Properties predicted by machine learning for real and hypothetical materials (not calculations):

Formula  Space group  System  Theory  Remark  Result
a-SiScTaON (21.7 at.% Si, 13.5 at.% Sc, 3.5 at.% Ta, 39.2 at.% O and 22.1 at.% N)  -  -  ML-r²SCAN  a learned potential made the glass  form. energy -2.4 eV atom⁻¹
SiGe (110) [F-43m] covered by ScCl3 (0001) [R-3]  -  -  ML-r2SCAN+rVV10  this method failed a lab check  interface separation energy 0.2 J/m^2
Fd-3m ZrW2(111) on P-3m1 TiTe2(0001)  -  -  ML-r2SCAN+rVV10  this method failed a lab check  interface separation energy 2.2 J/m^2
La2NHCl2  #72  substitutional sulfur on the chlorine site (S_Cl)  an ML model of the study of a defect (r2SCAN, against HSE06's band edges)  further charges may be stable  ΔE_f of the defect at midgap under optimal growth conditions for its formation 1.1 eV
strontium cobalt oxide (Sr3Co3O8)  #8  -  ML-r2SCAN+U  -  m_e* 5 m₀
C8H6Cd2Cl4N4  #14  -  ML-r2SCAN+rVV10  -  hole effective mass 4 m₀
monolayer Bi2Se3/ZrSiSe  -  -  ML-r2SCAN+rVV10 with HSE06 band edges  this method failed a lab check  n-type Schottky barrier height -0.4 eV
AgZn on Si(001), with segregated Mo  -  -  ML-r2SCAN with HSE06 band edges  this method failed a lab check  n-type Schottky barrier height 0.6 eV
GaAs0.4375Sb0.5625/Hg0.6875Cd0.1875Mg0.125S0.875Se0.125 heterostructure grown on InP(001)  -  -  ML-HSE06 + spin-orbit coupling  this method failed a lab check  electron barrier from GaAs0.4375Sb0.5625 into Hg0.6875Cd0.1875Mg0.125S0.875Se0.125 -0.9 eV
InPO3  #148  -  ML-r²SCAN  -  static dielectric constant κ 13
ordered Ga0.25Al1.75O3  #148  substitutional nitrogen on the oxygen site (N_O)  ML-HSE  further charges may be stable  trap level E_t − E_v (+/0) 1.3 eV
monolayer InSe/NbC (100)  -  -  ML-r2SCAN+rVV10 with HSE06 band edges  this method failed a lab check  n-type Schottky barrier height 0.0 eV
zinc gallium aluminum oxide (ZnGaAlO4)  #91  native zinc interstitial (Zn_i)  an ML model of the study of a defect (r2SCAN, against HSE06's band edges, with one trapped carrier's self-interaction removed)  further charges may be stable  ΔE_f of the defect at midgap under optimal growth conditions for its formation 2.4 eV
scandium tin oxide (Sc3SnO)  #221  -  ML-r2SCAN+rVV10  -  incompressibility 109 GPa
C18H13NO  #15  -  ML-r²SCAN  -  static dielectric constant κ 3.9
amorphous Se48Te52  -  -  ML-r²SCAN  a learned potential made the glass  static dielectric constant 25
Si (110) with a RhSn2 overlayer  -  -  ML-r²SCAN  -  areal energy density of the interface 0.6 J/m^2
amorphous aluminum zirconium oxide (Zr/(Al+Zr) = 0.31)  -  -  ML-r2SCAN+rVV10  a learned potential made the glass  Young's modulus of elasticity 150 GPa
selenium in hexagonal close-packed cobalt at 700 K  -  -  ML-r²SCAN  -  grain boundary segregation free energy -0.7 eV
ZnGeAs2 (zinc germanium diarsenide)  #122  arsenic monovacancy (V_As), defect formation energy minimized over growth conditions  ML-r2SCAN with HSE06 band edges  further charges may be stable  formation energy (E_F = E_g/2) 1.7 eV
actinium selenide (Ac2Se3)  #12  (20-1) slab, from the bulk band edges  ML-r2SCAN+rVV10  -  valence band maximum below the vacuum level 5.9 eV
KSrFeF6  P312  -  ML-HSE  -  estimated band gap 5.5 eV
C13H19Cl2NO  #2  -  ML-r2SCAN+rVV10  -  hole effective mass 11 m₀
a-Zr-Si-O (cation ratio Zr:Si = 55:45)  -  -  ML-r2SCAN with HSE06's shift  a learned potential made the glass; this method failed a lab check  estimated Tauc gap 5.5 eV